Machine-learning estimates, not calculations

{"formula": "B1 MgO", "case": "Sn on Mg's site next to interstitial N", "xc": "ML-estimated HSE06", "binding energy (positive if they attract) (Sn_Mg(0) + N_i(-1) → Sn_Mg–N_i(-1)) [eV]": 0.7}
{"formula": "wurtzite AlN", "sg": "P63mc", "case": "single Te atom replacing N adjacent to the Fe-on-Al substitution", "xc": "ML-predicted HSE06", "binding energy with the Fermi level at mid-gap [eV]": 0.79}
{"formula": "monoclinic HfO2", "case": "lanthanum on the hafnium site next to a vacancy on the hafnium site", "xc": "surrogate HSE06", "binding energy (positive if they attract) (La_Hf(-1) + v_Hf(-4) → La_Hf–v_Hf(-5)) [eV]": -0.21}
{"formula": "zinc-blende CdTe", "case": "complex of Cu at an interstitial site and In substituting for Cd at nearest-neighbour separation", "xc": "ML-estimated HSE06", "binding energy associated with In_Cd(+1) + Cu_i(+1) → In_Cd–Cu_i(+2) [eV]": -0.27}
{"formula": "anatase TiO2", "sg": "I41/amd", "case": "nearest-neighbor pair of Se in place of one O atom and Be substituting for Ti", "xc": "ML-predicted HSE06", "binding energy (positive if they attract) (Fermi level at the host's own trapped hole's level) [eV]": 2.52}
{"formula": "wurtzite GaN", "sg": "P63mc", "case": "Cl at an interstitial site directly beside the Na_i defect", "xc": "ML-predicted HSE06", "pair binding energy for a Fermi level at the valence band's top [eV]": -0.09}
{"formula": "diamond-cubic Ge", "case": "one Co atom in an interstitial position paired with an interstitial O atom at nearest-neighbour distance", "xc": "ML-predicted HSE06", "binding energy for all-neutral constituents [eV]": 0.35}
{"formula": "hexagonal La2O3", "sg": "P-3m1", "case": "Ti_La-Co_i pair", "xc": "ML-estimated HSE06", "binding energy of the +3 complex [eV]": 0.3}
{"formula": "Hf0.5Zr0.5O2 in hafnia's polar orthorhombic form, with Hf and Zr in alternate (001) planes", "case": "1NN complex of Zn occupying one Zr site with K on the Zr sublattice", "xc": "estimated HSE06", "charge-conserving binding energy for K_Zr(-1) + Zn_Zr(-2) → K_Zr–Zn_Zr(-3) [eV]": 0.97}
{"formula": "zinc-blende GaAs", "case": "C at a Ga site paired with Se on the As site", "xc": "ML-HSE06", "charge-neutral pair binding energy [eV]": 1.08}
{"formula": "alpha-Al2O3", "sg": "R-3c", "case": "Li_Al-Mg_Al complex", "xc": "ML-HSE06", "binding energy (positive if they attract) (Li_Al(+1) + Mg_Al(+1) → Li_Al–Mg_Al(+2)) [eV]": 0.56}
{"formula": "rutile GeO2", "case": "1NN complex of Li substituting for Ge with an empty Ge lattice site", "xc": "ML-HSE06", "binding energy (positive if they attract) (Fermi level at the valence band's top) [eV]": 2.13}
{"formula": "zinc-blende InP", "sg": "F-43m", "case": "B substituting for In paired with C in place of one P atom", "xc": "ML-estimated HSE06", "neutral binding energy [eV]": -0.23}
{"formula": "wurtzite ZnO", "case": "nearest-neighbor pair of Se in place of one O atom and Na on the Zn site", "xc": "ML-HSE06", "binding energy of the pair in charge state +1 [eV]": 1.55}
{"formula": "silicon", "case": "Pd at a site normally held by Si directly beside a single Al atom replacing Si", "xc": "surrogate HSE06", "energy gain upon Al_Si(-1) + Pd_Si(+1) → Al_Si–Pd_Si(0) [eV]": 0.91}
{"formula": "3C-SiC", "case": "complex of I at a C site and a Ni interstitial", "xc": "ML-predicted HSE06", "energy released by the reaction I_C(+1) + Ni_i(0) → I_C–Ni_i(+1) [eV]": 0.32}
{"formula": "cubic Sc2O3", "case": "substitutional N on the O sublattice beside I in place of one O atom", "xc": "estimated HSE06", "binding energy of the complex formed via I_O(-1) + N_O(-1) → I_O–N_O(-2) [eV]": 0.11}
{"formula": "zinc-blende SiGe", "sg": "F-43m", "case": "Pt_Ge-Ni_i pair, an ordered alloy", "xc": "ML-predicted HSE06", "energy released by the reaction Pt_Ge(-1) + Ni_i(0) → Pt_Ge–Ni_i(-1) [eV]": 0.58}
{"formula": "monoclinic ZrO2", "case": "single Fe interstitial next to substitutional F on the O site", "xc": "ML-HSE06", "binding energy with the Fermi level at the conduction band's bottom [eV]": 0.53}
{"formula": "hafnon, HfSiO4", "case": "single Hf vacancy immediately neighbouring the Be-on-Hf substitution", "xc": "ML-HSE06", "binding energy associated with Be_Hf(-2) + v_Hf(-1) → Be_Hf–v_Hf(-3) [eV]": 0.67}
{"formula": "h-BN", "sg": "P63/mmc", "case": "Lu at a site normally held by B directly beside the W_B substitutional defect", "xc": "ML-estimated HSE06", "binding energy (positive if they attract) (Fermi level at the valence band's top) [eV]": -0.14}
{"formula": "2H-MoS2", "sg": "P63/mmc", "case": "Li occupying one Mo site directly beside substitutional N on the S site", "xc": "estimated HSE06", "stabilization energy of the pair in Li_Mo(-1) + N_S(-1) → Li_Mo–N_S(-2) [eV]": 0.12}
{"formula": "cubic diamond (C)", "case": "nearest-neighbor pair of a Li interstitial and Al on the C site", "xc": "ML-predicted HSE06", "complex binding energy, Al_C(0) + Li_i(+1) → Al_C–Li_i(+1) [eV]": 1.33}
{"formula": "bixbyite In2O3", "sg": "Ia-3", "case": "N substituting for O next to S replacing an O atom", "xc": "estimated HSE06", "complex binding energy, N_O(+1) + S_O(+2) → N_O–S_O(+3) [eV]": 1.53}